* BaInReO6 (P-31c): ML-DFT-r2SCAN mean κ<sub>lat</sub> at 300 K with no phonon–isotope scattering (r2SCAN phonon BTE) 2.30 W/(m K)
* Li<sub>2</sub>ZrWO<sub>6</sub> (R3, rhombohedral), at 300 K: ML-DFT-r2SCAN k<sub>L</sub> (no isotope scattering) 4.5 W/(m K)
* Be5Se4S (Immm): ML-DFT-r2SCAN mean κ<sub>lat</sub> at 300 K with no phonon–isotope scattering (r2SCAN phonon BTE) 44 W/(m K)
* Rh<sub>2</sub>(SeO<sub>3</sub>)<sub>3</sub> (P6<sub>3</sub>/m, hexagonal), at 300 K: ML-DFT-r2SCAN k<sub>L</sub> (no isotope scattering) 6.9 W/(m K)
* Ba<sub>2</sub>Ca<sub>3</sub>Mn<sub>3</sub>Ni<sub>8</sub>O<sub>24</sub> (P-1, triclinic), at 300 K: ML-r²SCAN+U k<sub>L</sub> (no isotope scattering) 7.2 W/(m K)
* CrInF<sub>6</sub> (R-3, rhombohedral), at 300 K: ML-r²SCAN+U k<sub>L</sub> (no isotope scattering) 7.1 W/(m K)
* CeNp<sub>2</sub>Ir<sub>3</sub>Se<sub>12</sub> (P-1, triclinic), at 300 K: ML-r²SCAN+rVV10 k<sub>L</sub> (no isotope scattering) 2.06 W/(m K)
* LiNbO2F2 (P21/c), at 300 K: ML-DFT-r2SCAN k<sub>L</sub> (no isotope scattering) 2.76 W/(m K)
* lithium guanidinate (CH<sub>4</sub>LiN<sub>3</sub>) (P2<sub>1</sub>/c, monoclinic), at 300 K: ML-r²SCAN+rVV10 k<sub>L</sub> (no isotope scattering) 4.1 W/(m K)
* Ba<sub>4</sub>Al<sub>7</sub>GaO<sub>16</sub> (P3m1, trigonal), at 300 K: ML-DFT-r2SCAN k<sub>L</sub> (no isotope scattering) 1.92 W/(m K)
* CoAsO<sub>4</sub> (Pnma, orthorhombic), at 300 K: ML-r²SCAN+U k<sub>L</sub> (no isotope scattering) 9.4 W/(m K)
* SrCrSeO<sub>6</sub> (C2, monoclinic), at 300 K: ML-DFT-r2SCAN k<sub>L</sub> (no isotope scattering) 5.2 W/(m K)